Machine-learning estimates, not calculations

compound, method, remark, work of separation W_sep [J/m2]
monoclinic Ta₆S(10-1)/cubic YIr₂(110) interface, ML-r2SCAN+rVV10, -, 4.7
Ca(111) bonded to LiYF₄(112) (scheelite structure), ML-r2SCAN+rVV10, this method failed a lab check: a work of adhesion's change between two substrates, 0.6
rhombohedral PdCoO₂(0001)/orthorhombic Ag₃Sn(001) interface, ML-r2SCAN+rVV10, -, 3.3
Pbcn W2C(101) on I41/amd ThSiO4(100), ML-r2SCAN+rVV10, this method failed a lab check: work of separation, 1.7
Li(110) bonded to B-terminated Mo₂B(001) (CuAl2 structure), ML-r2SCAN+rVV10, "this method has passed no lab check, and failed one on pairs that react", 2.4
tetragonal PdHg(101)/hexagonal YCu₅(0001) interface, ML-r2SCAN+rVV10, -, 3
rhombohedral Sb(0001)/orthorhombic ThS₂(001) interface, ML-r2SCAN+rVV10, this method failed a lab check: work of separation, 0.6
I4/mmm PbF4(001) on Fm-3m NiO(100), ML-r2SCAN+rVV10, -, 1.5
tetragonal CuBSe₂(101)/orthorhombic CrSBr(001) interface, ML-r2SCAN+rVV10, -, 0.3
Fm-3m ZrN(100) on P-3m1 Nd2O3(0001), ML-r2SCAN+rVV10, this method failed a lab check: work of separation, 1.6
rock-salt LiF(100)/rhombohedral Sb₂TeSe₂(0001) interface, ML-r2SCAN+rVV10, -, 0.2
D03 Fe₃Si(111)/trigonal MgBr₂(0001) interface, ML-r2SCAN+rVV10, this method failed a lab check: work of separation, 0.3
Ca(111) on C(001) (diamond structure), ML-r2SCAN+rVV10, this method failed its lab check, 2.7
hexagonal Hf(10-10)/B₂₇-TiB(101) interface, ML-r2SCAN+rVV10, -, 5.1
R3m MoS2(0001) on R-3m KLaO2(0001), ML-r2SCAN+rVV10, -, 0.3
orthorhombic TiSi(001)/B2 HoMg(100) interface, ML-r2SCAN+rVV10, -, 2.7
fcc Cu(111)/rhombohedral NaYS₂(0001) interface, ML-r2SCAN+rVV10, this method failed a lab check: work of separation, 0.4
tetragonal HfH₂(101)/hexagonal Ti₂GaC(0001) interface, ML-r2SCAN+rVV10, -, 3.4
tetragonal Ba₂Nb₅O₉(001)/cubic CsCl(110) interface, ML-r2SCAN+rVV10, this method failed a lab check: work of separation, 0.5
cubic PbSe(111)/hexagonal Si₃N₄(0001) interface, ML-r2SCAN+rVV10, -, 1.3
Cmme Pb2OClF(111) on R-3m NaScO2(10-14), ML-r2SCAN+rVV10, -, 0.7
C15 LuIr₂(100)/rhombohedral Bi₄Se₃(0001) interface, ML-r2SCAN+rVV10, -, 2
Sc(0001) bonded to SnO₂(110) (rutile structure), ML-r2SCAN+rVV10, this method failed a lab check: a work of adhesion's change between two substrates, 4.8
Pnma Bi2S3(100) on I-42d CuInS2(110), ML-r2SCAN+rVV10, -, 0.4